Within ML-r²SCAN+rVV10, aluminum-carbon-nitrogen-hydrogen glass (14 at.% Al, 46 at.% C, 20 at.% N and 20 at.% H, 2.370 g/cc) (remark: a learned potential made the glass) is found to have an energy of formation ΔEf of -0.23 eV atom⁻¹. Within ML-r²SCAN+rVV10, silicon-antimony-tellurium glass (39 at.% Si, 30 at.% Sb and 31 at.% Te) (remark: a learned potential made the glass) is found to have an energy of formation ΔEf of 0.11 eV atom⁻¹. Si21.7B13Zr4.7O36.9N23.6 glass was studied in ML-r²SCAN+rVV10 (remark: a learned potential made the glass), where its energy of formation ΔEf equals -2.12 eV atom⁻¹. Al34.4Ti3.5Zr1.2O60.9 glass was studied in ML-r²SCAN+rVV10 (remark: a learned potential made the glass), where its energy of formation ΔEf equals -3.25 eV atom⁻¹. Within ML-r²SCAN+rVV10, amorphous Ta57Co19La16Si8 oxide (remark: a learned potential made the glass) is found to have an energy of formation ΔEf of -3.04 eV atom⁻¹. Within ML-r²SCAN+rVV10, amorphous Ba82Zr18 oxide (remark: a learned potential made the glass) is found to have an energy of formation ΔEf of -3.08 eV atom⁻¹. Within ML-r²SCAN, amorphous Fe55Hf31Co14 (remark: a learned potential made the glass) is found to have an energy of formation ΔEf of -0.02 eV atom⁻¹. Within ML-r²SCAN+rVV10, (Zr0.75Si0.25)O2 glass (remark: a learned potential made the glass) is found to have an energy of formation ΔEf of -3.47 eV atom⁻¹. Hf32.2Pb1.7O66.1 glass was studied in ML-r²SCAN+rVV10 (remark: a learned potential made the glass), where its energy of formation ΔEf equals -3.66 eV atom⁻¹. Within ML-r²SCAN+rVV10, gallium-antimony-tellurium glass (29 at.% Ga, 20 at.% Sb and 51 at.% Te) (remark: a learned potential made the glass) is found to have an energy of formation ΔEf of -0.18 eV atom⁻¹. Within ML-r²SCAN+rVV10, Te21.7Pb7.7Nb5.6O65 glass (remark: a learned potential made the glass) is found to have an energy of formation ΔEf of -1.49 eV atom⁻¹. Within ML-r²SCAN+rVV10, Si29.8Ca11.6O33.4N25.2 glass (remark: a learned potential made the glass) is found to have an energy of formation ΔEf of -2.25 eV atom⁻¹. silver-boron-selenium glass (15 at.% Ag, 51 at.% B and 34 at.% Se) was studied in ML-r²SCAN+rVV10 (remark: a learned potential made the glass), where its energy of formation ΔEf equals -0.03 eV atom⁻¹. amorphous Al31Fe26Hf23Si20 oxide was studied in ML-r²SCAN+rVV10 (remark: a learned potential made the glass), where its energy of formation ΔEf equals -3.05 eV atom⁻¹. Within ML-r²SCAN, amorphous Ta71Cu13Si16 (remark: a learned potential made the glass) is found to have an energy of formation ΔEf of -0.05 eV atom⁻¹. cobalt-silicon-boron glass (49 at.% Co, 24 at.% Si and 27 at.% B) was studied in ML-r²SCAN (remark: a learned potential made the glass), where its energy of formation ΔEf equals -0.14 eV atom⁻¹.